We used a machine-learned model to estimate what the named method would give for every value below; these are not calculations or measurements. Some random noise has been added.

Result for indium incorporated on the silicon sublattice paired with a vanadium interstitial in zinc-blende SiGe (an ordered alloy), ML-estimated HSE06 level, complex binding energy (neutral defects, positive = bound): 1.24 eV.
As for a Cl interstitial defect adjacent to Sc at a substitutional site in Si, the pairing energy (positive if bound) for neutral defects with ML-estimated HSE06 comes out at 2.4 eV.
We report the ML-estimated r2SCAN segregation energy (negative when the best interface site is more stable than a site inside the semiconductor) for an interstitial vanadium atom at the interface between GdSi2 (ThSi2 type) and Si(100) (remark: an idealized interface) as -2.2 eV.
The ML-estimated r2SCAN functional places the best-site segregation energy (interface minus semiconductor interior) for the Nb interstitial placed at the ZrGe2-on-Ge(111) interface (remark: an idealized interface) at -2.71 eV.
In ML-estimated HSE06, the binding energy of the added interstitial associated with the Zr interstitial bound to a monovacancy with one Ge substituted in its first shell in Si (remark: all defects neutral) is 3.5 eV.
Method: ML-estimated HSE06; property: trap binding energy (last interstitial only, all species neutral, positive if trapped); structure: the dopant-decorated vacancy GaV in silicon-I with one N atom in an interstitial position attached; value: 4.5 eV.
When the Zn_i defect at the buried interface of Ta2AlC-covered Si(111) (remark: an idealized interface) is treated with ML-estimated r2SCAN, the best-site segregation energy (interface minus semiconductor interior) is -1.1 eV.
If ML-estimated HSE06 is used for the Hf interstitial added to the N4V complex in Ge, the resulting trapping energy (energy released when the neutral cluster binds one more neutral interstitial) is 3.8 eV.
